{"compound": "tetragonal AgZnPO4 (silver zinc phosphate)", "space_group": "#82", "system": "point defect V_O", "method": "ML-hybrid DFT (HSE06)", "remark": "further charges may be stable", "E(0/+1) - E_VBM [eV]": 0.86}
{"compound": "monoclinic Sr2BeWO6", "space_group": "#14", "system": "point defect H_i", "method": "ML-hybrid DFT (HSE06)", "remark": "further charges may be stable", "E(0/+1) - E_VBM [eV]": 3.70}
{"compound": "rhombohedral AuRhSe2", "space_group": "#166", "system": "point defect Rh_Au", "method": "ML-hybrid DFT (HSE06)", "remark": "further charges may be stable", "E(0/+1) - E_VBM [eV]": 0.24}
{"compound": "YScSe3", "space_group": "C2/m", "system": "Te on Se's site", "method": "ML-hybrid DFT (HSE06)", "remark": "further charges may be stable", "E(0/+1) - E_VBM [eV]": 0.01}
{"compound": "rhombohedral CuVO3", "space_group": "#148", "system": "point defect F_O", "method": "ML-hybrid DFT (HSE06)", "remark": "further charges may be stable", "E(0/+1) - E_VBM [eV]": 0.59}
{"compound": "cubic ordered Ga0.25Al0.75N", "space_group": "#215", "system": "point defect Si_Ga", "method": "ML-r2SCAN with HSE06 band edges", "remark": "further charges may be stable", "E(0/+1) - E_VBM [eV]": 4.58}
{"compound": "orthorhombic La2SnO4", "space_group": "#19", "system": "point defect Sn_i", "method": "ML-hybrid DFT (HSE06)", "remark": "further charges may be stable", "E(0/+1) - E_VBM [eV]": 1.66}
{"compound": "monoclinic Ca3Ga2N4", "space_group": "#15", "system": "point defect Ga_N", "method": "ML-hybrid DFT (HSE06)", "remark": "further charges may be stable", "E(0/+1) - E_VBM [eV]": 1.24}
{"compound": "tetragonal Ti2Fe4GaAs", "space_group": "#123", "system": "point defect V_As", "method": "ML-DD-RSH-CAM", "remark": "further charges may be stable", "E(0/+1) - E_VBM [eV]": 0.65}
{"compound": "AgBiTe2", "space_group": "R3m", "system": "Br on Te's site", "method": "ML-r2SCAN with HSE06 band edges", "remark": "further charges may be stable", "E(0/+1) - E_VBM [eV]": 0.76}
{"compound": "tetragonal MgCdSi2Sb4", "space_group": "#82", "system": "point defect Si_Mg", "method": "ML-r2SCAN+rVV10 with HSE06 band edges", "remark": "further charges may be stable", "E(0/+1) - E_VBM [eV]": 0.76}
{"compound": "cubic NiSc2O4", "space_group": "#227", "system": "point defect Sc_Ni", "method": "ML-hybrid DFT (HSE06)", "remark": "further charges may be stable", "E(0/+1) - E_VBM [eV]": 4.00}
{"compound": "Mg5P2Te2", "space_group": "P-4m2", "system": "interstitial Te", "method": "ML-r2SCAN+rVV10 with HSE06 band edges", "remark": "further charges may be stable", "E(0/+1) - E_VBM [eV]": 0.66}
{"compound": "Na2PO3F", "space_group": "P212121", "system": "Na on O's site", "method": "ML-r2SCAN with HSE06 band edges", "remark": "further charges may be stable", "E(0/+1) - E_VBM [eV]": 4.79}
{"compound": "cubic Si (elemental silicon)", "space_group": "#227", "system": "point defect P_Si", "method": "ML-DD-RSH-CAM", "remark": "further charges may be stable", "E(0/+1) - E_VBM [eV]": 1.13}
{"compound": "monoclinic C14H9CuNO5", "space_group": "#4", "system": "point defect F_O", "method": "ML-hybrid DFT (HSE06)", "remark": "further charges may be stable", "E(0/+1) - E_VBM [eV]": 1.99}
{"compound": "monoclinic Mg2V2O7 (magnesium pyrovanadate)", "space_group": "#14", "system": "point defect H_i", "method": "ML-DD-RSH-CAM", "remark": "further charges may be stable", "E(0/+1) - E_VBM [eV]": 2.74}
{"compound": "B2O3", "space_group": "Ia-3", "system": "interstitial O", "method": "ML-PBE0", "remark": "further charges may be stable", "E(0/+1) - E_VBM [eV]": 1.83}
{"compound": "orthorhombic C3H7CdNO6", "space_group": "#33", "system": "point defect Cd_i", "method": "ML-r2SCAN with HSE06 band edges", "remark": "further charges may be stable", "E(0/+1) - E_VBM [eV]": 3.46}
{"compound": "AgCuCdSiSe4", "space_group": "I-4", "system": "Cd on Ag's site", "method": "ML-hybrid DFT (HSE06)", "remark": "further charges may be stable", "E(0/+1) - E_VBM [eV]": 1.34}
{"compound": "Ca4HgGe3O11", "space_group": "P-1", "system": "F on O's site", "method": "ML-hybrid DFT (HSE06)", "remark": "further charges may be stable", "E(0/+1) - E_VBM [eV]": 3.17}
{"compound": "CuInO2", "space_group": "P63/mmc", "system": "Ni on Cu's site", "method": "ML-hybrid DFT (HSE06)", "remark": "further charges may be stable", "E(0/+1) - E_VBM [eV]": 0.76}
{"compound": "orthorhombic ZnGaPS", "space_group": "#25", "system": "point defect V_S", "method": "ML-hybrid DFT (HSE06)", "remark": "further charges may be stable", "E(0/+1) - E_VBM [eV]": 0.70}
{"compound": "orthorhombic HfSnTe4", "space_group": "#36", "system": "point defect As_Sn", "method": "ML-DD-RSH-CAM", "remark": "further charges may be stable", "E(0/+1) - E_VBM [eV]": 0.34}